ZnBeSi2N4 (space group I-4, #82), vanadium substituting for zinc | ML-r²SCAN with HSE06 band edges (remark: further charges may be stable) | (0/-) acceptor level above the valence band 4.56 eV
BaSrHfFePN2H (space group Pmmn) | ML-r2SCAN meta-GGA | predicted E_gap 0.10 eV
BaSnO3/KNbO3 on KTaO3(001) | an ML model of a dielectric-dependent hybrid + spin-orbit coupling (remark: this method failed a lab check) | valence-band edge of BaSnO3 above that of KNbO3 -0.52 eV
ZrH on AlSb(001) | ML-r²SCAN with HSE06 band edges (remark: this method failed a lab check) | electron barrier height 0.81 eV